A machine-learned model estimated all of the following values to approximate the stated functional; they are not calculations or measurements. Some random noise has been added.

According to ML-predicted HSE, the complex binding energy (energy released on pairing) for neutral defects for a complex of substitutional copper on the silicon site and substitutional cadmium on the silicon site (Cu_Si–Cd_Si) in zinc-blende Si0.5Ge0.5 (F-43m, #216, ordered alloy) equals 0.39 eV.
We report the ML-predicted HSE total binding energy (energy released on assembling the neutral cluster from isolated neutral defects) for a vacancy with one Al and one Se on neighbouring lattice sites in Ge as 2.97 eV.
For the incremental interstitial binding energy of diamond-cubic Ge (Fd-3m) containing an extra N atom between lattice sites attached to the vacancy-dopant cluster SiV (remark: all defects neutral), ML-predicted HSE yields 3.7 eV.
Modelling a substitutional chlorine impurity neighboring a substitutional antimony impurity in diamond cubic Si (No. 227) with ML-predicted HSE, one finds that the pairing energy (positive means attraction) for neutral pair from neutral constituents is 0.9 eV.
For the (As_Ge + Zr_Ge) complex in α-Ge, we find the ML-predicted HSE binding energy (positive if they attract) (between neutral defects) to be about 1.48 eV.
Within ML-predicted HSE, the pairing energy (positive means attraction) for neutral defects for a pair made of substitutional Te and substitutional Y (Te<sub>Si</sub>–Y<sub>Si</sub>) in Si-I comes to 2.48 eV.
What does ML-predicted HSE give for the complex binding energy (positive means attraction) for neutral defects of the O_i–Ni_i pair in diamond cubic Si (#227)? about 0.8 eV.
Here the E_bind for neutral defects (isolated defects minus complex) for the vacancy–Pd complex (V_Si–Pd_i) in zinc-blende Si0.5Ge0.5 (F-43m, ordered alloy phase) is given by ML-predicted HSE as about 2.9 eV.
